Machine-learning estimates, not calculations

compound  method  remark  result
Ti8Se3(20-1)/Ir(110)  ML-r2SCAN+rVV10  -  separation work 6.59 J/m2
α-W(100)/Au(100)  ML-r2SCAN+rVV10  -  separation work 3.96 J/m2
Im-3m Nb(100) on P6/mmm HfB2(11-20)  ML-r2SCAN+rVV10  -  separation work 4.6 J/m2
P63/mmc NiSb(10-11) on Fm-3m PbS(111)  ML-r2SCAN+rVV10  this method failed a lab check: work of separation  separation work 0.93 J/m2
CuZn(110) on RhSi(110) (FeSi structure)  ML-r2SCAN+rVV10  this method has passed no lab check, and failed one on pairs that react  ideal work of separation (W_sep) 2.58 J/m2
Ir2P(111)/Nb4O5(201)  ML-r2SCAN+rVV10  -  separation work 2.43 J/m2
Ca(111)/Nb(110)  ML-r2SCAN+rVV10  -  separation work 1.98 J/m2
IrGe(001)/HfSi(210)  ML-r2SCAN+rVV10  -  separation work 2.73 J/m2
YGe3(001)/Ti2C(111)  ML-r2SCAN+rVV10  -  separation work 3.52 J/m2
VB2(10-11)/LaCu2(10-11)  ML-r2SCAN+rVV10  -  separation work 3.13 J/m2
CuAu(001)/CuCl(110)  ML-r2SCAN+rVV10  this method failed a lab check: work of separation  separation work 1.53 J/m2
Ti2AlC(0001)/Cu2WS4(001)  ML-r2SCAN+rVV10  this method failed a lab check: work of separation  separation work 2.69 J/m2
C2/c BiO2(100) on Pbcn CaNb2O6(100)  ML-r2SCAN+rVV10  -  separation work 2.11 J/m2
P4/mmm CoPt(001) on Pbcn W2C(010)  ML-r2SCAN+rVV10  -  separation work 5.11 J/m2
Pm-3m NbIr3(110) on R-3m AgInO2(01-12)  ML-r2SCAN+rVV10  this method failed a lab check: work of separation  separation work 2.15 J/m2
Ca(111) coating on rutile-type SiO2(110)  ML-r2SCAN+rVV10  this method failed a lab check: a work of adhesion's change between two substrates  ideal work of separation (W_sep) 1.64 J/m2